Compound & Symmetry & Functional & B$_{0}$ [GPa] \\
\hline
Bi$_{3}$LiSi & R$\bar{3}$m, rhombohedral & ML-r2SCAN+rVV10 & 33 \\
Ge$_{5}$I$_{3}$S$_{4}$Sc & R$\bar{3}$m, rhombohedral & ML-r2SCAN+rVV10 & 31 \\
CaMg$_{6}$Ni$_{6}$ & Immm, orthorhombic & ML-DFT (r2SCAN) & 82 \\
O$_{5}$V$_{3}$ & Cmcm, orthorhombic & ML-DFT (PBEsol) & 202 \\